Crystal  Space group  System  Theory  Remark  Result
intermetallic Ca₃Pt₂Zn₇  R-3m  -  ML-r2SCAN  -  resistivity ρ at 300 K 25.1 micro-ohm cm
Rb2CuAuS2  C2/m  -  ML-r²SCAN+rVV10  -  shear modulus 8.2 GPa
barium calcium oxide Ba₃CaO₄  Pmn2₁  -  ML-r2SCAN  -  E_f -2.76 eV per atom
KSbOSe  Cc  Sb_Se + Se_Sb antisite pair, charge: 0  ML-r2SCAN  -  antisite pair formation energy (nearby sites) 2.42 eV
Fm-3m Ag(111) on F-43m InSb(110)  -  -  ML-r²SCAN+rVV10 with HSE06 band edges  this method failed a lab check  electron barrier height -0.18 eV
Hf₃GeO  Cmcm  -  ML-PBEsol  -  resistivity ρ at 300 K 43.8 micro-ohm cm
Ru(0001)/BeAl₂O₄(101)  -  -  ML-r²SCAN+rVV10 with HSE06 band edges  -  electron barrier height 4.71 eV
intermetallic TiNb₃Mo₈  P3m1  -  ML-r2SCAN  -  shear modulus 81 GPa
AgNb3O8  P-3m1  -  ML-HSE06  -  estimated bandgap energy 3.28 eV
niobium molybdenum sulfide NbMoS₄  Pm  neutral S vacancy, S-rich limit  ML-r²SCAN+rVV10  -  defect formation energy 2.49 eV
B2 LuAg(111) surface  -  -  ML-r2SCAN  -  surface energy γ 1.31 J/m2
zinc beryllium selenide ZnBeSe₂  P-4m2  -  ML-r2SCAN  -  electronic dielectric permittivity εel (r2SCAN meta-GGA) 5.99
Ge/InₓGa₁₋ₓSb (x = 0.3125) heterojunction on a (001) GaAs substrate  -  -  ML-HSE06 + spin-orbit coupling  this method failed a lab check  conduction band step from Ge to In₀.₃₁₂₅Ga₀.₆₈₇₅Sb -0.04 eV
yttrium palladium germanide Y₂PdGe₃  Pmm2  Y_Pd + Pd_Y antisite pair, charge: 0  ML-r2SCAN  -  antisite pair formation energy (nearby sites) 3.15 eV
glassy Al₀.₆₅Mg₀.₂₃Ti₀.₁₂O₁.₄₄₅  -  -  ML-r²SCAN with HSE06's shift  a learned potential made the glass; this method failed a lab check  estimated Tauc gap 4.47 eV
Sc3O3(AsO4)  R3m  -  ML-r2SCAN  -  electronic dielectric permittivity εel (r2SCAN meta-GGA) 3.67
Zn₀.₁₂₅Cd₀.₁₈₇₅Mg₀.₆₈₇₅S/Ge heterojunction on a (001) Hg₀.₃₁₂₅Mg₀.₆₈₇₅S substrate  -  -  ML-HSE06 + spin-orbit coupling  this method failed a lab check  valence band step from Ge to Zn₀.₁₂₅Cd₀.₁₈₇₅Mg₀.₆₈₇₅S -2.34 eV
intermetallic MgRuSn₂(112) surface  Cmcm  -  ML-r²SCAN+rVV10  -  work function Φ 4.24 eV
intermetallic HfFeCo  Imma  -  ML-r2SCAN  without LO-TO splitting  highest-frequency Γ mode without LO–TO splitting 327 1/cm
BAlP₂  I-42d  Mg incorporated on the B sublattice  ML-HSE06  further charges may be stable  (-/0) charge transition level above the VBM 0.23 eV
Ga₃O₃(PO₄)  R3m  interstitial Li atom, under the most favorable growth conditions for the defect  ML-r²SCAN with HSE06 band edges  further charges may be stable  energy of defect formation with the Fermi level at the gap centre 0.22 eV
rubidium thallium zinc chloride RbTl₂Zn₂Cl₇  I4/mmm  -  ML-r2SCAN  -  hole mass 1.53 m_0
mercury cadmium beryllium sulfide HgCd₂BeS₄  Pmn2₁  -  ML-r2SCAN  -  shear modulus 23.6 GPa
KMnAl₂(AsO₄)₃·2H₂O  C2/c  at 300 kelvin  ML-r²SCAN+U  -  isotope-pure lattice thermal conductivity (LTC) 2.34 W/m-K